Neural-network predictions for materials that may not exist (not calculations):

La3Mg3PtAl2 in P-62m was studied in ML-DFT-r2SCAN, where its unscreened Drude plasma frequency ħω_p equals 2.7 eV. Within ML-DFT-r2SCAN, Cu4GeP in C2/m is found to have an unscreened Drude plasma frequency ħω_p of 6.1 eV.